1. P-6m2 MoC(10-11) on P63mc InN(11-20): ML-r²SCAN+rVV10 (remark: this method failed a lab check) work of separation per unit area 2.86 J/m²